# A fitted model's guesses for possibly hypothetical materials (not calculations)

Calculations on the (001) facet of YAu3O6 in C2/c, monoclinic with ML-DFT (r2SCAN) yield an E_vac − E_VBM of 6.55 eV.

With ML-r2SCAN+rVV10, we obtain for the (112) facet of MgCd2Sb2 in I41/acd, tetragonal an E_vac − E_VBM of 4.55 eV.

Calculations on the (010) facet of InAlSnO5 in C2/m, monoclinic with ML-r2SCAN+rVV10 yield an E_vac − E_VBM of 6.96 eV.

With ML-DFT (r2SCAN), we obtain for the (001) facet of NaTiTaO5 in P-1, triclinic an E_vac − E_VBM of 6.72 eV.

With ML-r2SCAN+rVV10, we obtain for the (11-1) surface of RbGaSe3 in Cc an E_vac − E_VBM of 4.75 eV.

With ML-DFT (r2SCAN), we obtain for the (101) facet of CuHoSiTe4 in I-4, tetragonal (remark: 4f levels left out) an E_vac − E_VBM of 5.22 eV.

With ML-r2SCAN+rVV10, we obtain for the (110) facet of KGe2N3 in Cmc21, orthorhombic an E_vac − E_VBM of 3.79 eV.

With ML-r2SCAN+D4, we obtain for the (011) facet of Y3Cd3In4IrS15 in Pmn21, orthorhombic an E_vac − E_VBM of 5.43 eV.

With ML-r2SCAN+rVV10, we obtain for the (110) facet of K2SeBr6 (potassium hexabromoselenate) in Fm-3m, cubic an E_vac − E_VBM of 6.66 eV.

With ML-r2SCAN+D4, we obtain for the (0001) surface of SiO2 in P63/mmc an E_vac − E_VBM of 8.69 eV.

With ML-r2SCAN+rVV10, we obtain for the (10-14) facet of FrDySe2 in R-3m, rhombohedral (remark: 4f levels left out) an E_vac − E_VBM of 4.49 eV.

With ML-DFT (r2SCAN), we obtain for the (110) facet of Y2Hf2O7 (yttrium hafnate) in C2/m, monoclinic an E_vac − E_VBM of 6.50 eV.